Surrogate-model predictions for known or invented materials.

## amorphous SiO2/HfO2 with an oxide layer of 50% P and 50% In
ML-DFT (r2SCAN) results
remark: a learned potential made the glass; this method failed a lab check; the HfO2 is largely crystalline
V_t shift: -0.263 V

## amorphous SiO2/HfO2 with a mixed-oxide dipole layer (75% Ra, 25% Ta)
ML-DFT (r2SCAN) results
remark: a learned potential made the glass; this method failed a lab check; the HfO2 is largely crystalline
V_t shift: -0.950 V

## amorphous SiO2/HfO2 with a mixed-oxide dipole layer (75% Ba, 25% Ti)
ML-DFT (r2SCAN) results
remark: a learned potential made the glass; this method failed a lab check; the HfO2 is largely crystalline
V_t shift: -1.120 V

## amorphous SiO2/HfO2 with an oxide layer of 75% Y and 25% Ti
ML-DFT (r2SCAN) results
remark: a learned potential made the glass; this method failed a lab check; the HfO2 is largely crystalline
V_t shift: -0.276 V

## (Lu,Y)O_x-inserted amorphous SiO2/HfO2 at a cation dose of 3.6×10¹⁴ cm⁻² (50% Lu, 50% Y)
ML-DFT (r2SCAN) results
remark: a learned potential made the glass; this method failed a lab check; the HfO2 is largely crystalline
V_t shift: -0.312 V

## amorphous SiO2/HfO2 with a mixed-oxide dipole layer (75% Tm, 25% Be)
ML-DFT (r2SCAN) results
remark: a learned potential made the glass; this method failed a lab check; the HfO2 is largely crystalline
V_t shift: -0.208 V

## amorphous SiO2/HfO2 with a mixed-oxide dipole layer (50% Ge, 50% Sr)
ML-DFT (r2SCAN) results
remark: a learned potential made the glass; this method failed a lab check; the HfO2 is largely crystalline
V_t shift: -0.633 V

## amorphous SiO2/HfO2 with a mixed-oxide dipole layer (75% Mg, 25% Tb)
ML-DFT (r2SCAN) results
remark: a learned potential made the glass; this method failed a lab check; the HfO2 is largely crystalline
V_t shift: -0.364 V

## amorphous SiO2/HfO2 with a mixed-oxide dipole layer (75% Th, 25% Pb)
ML-DFT (r2SCAN) results
remark: a learned potential made the glass; this method failed a lab check; the HfO2 is largely crystalline
V_t shift: -0.498 V

## amorphous SiO2/HfO2 with a mixed-oxide dipole layer (50% Be, 50% U)
ML-DFT (r2SCAN) results
remark: a learned potential made the glass; this method failed a lab check; the HfO2 is largely crystalline
V_t shift: -0.057 V

## amorphous SiO2/HfO2 with a mixed-oxide dipole layer (75% Ca, 25% Pm)
ML-DFT (r2SCAN) results
remark: a learned potential made the glass; this method failed a lab check; the HfO2 is largely crystalline
V_t shift: -0.805 V

## amorphous SiO2/HfO2 with a mixed-oxide dipole layer (75% Nd, 25% Ba)
ML-DFT (r2SCAN) results
remark: a learned potential made the glass; this method failed a lab check; the HfO2 is largely crystalline
V_t shift: -0.848 V

## amorphous SiO2/HfO2 with an oxide layer of 75% Sc and 25% Bi
ML-DFT (r2SCAN) results
remark: a learned potential made the glass; this method failed a lab check; the HfO2 is largely crystalline
V_t shift: -0.307 V

## amorphous SiO2/HfO2 with an oxide layer of 50% Ba and 50% Bi
ML-DFT (r2SCAN) results
remark: a learned potential made the glass; this method failed a lab check; the HfO2 is largely crystalline
V_t shift: -1.160 V

## amorphous SiO2/HfO2 with an oxide layer of 50% Te and 50% Nd
ML-DFT (r2SCAN) results
remark: a learned potential made the glass; this method failed a lab check; the HfO2 is largely crystalline
V_t shift: -0.581 V

## amorphous SiO2/HfO2 with a mixed-oxide dipole layer (50% Rb, 50% Sr)
ML-DFT (r2SCAN) results
remark: a learned potential made the glass; this method failed a lab check; the HfO2 is largely crystalline
V_t shift: -1.766 V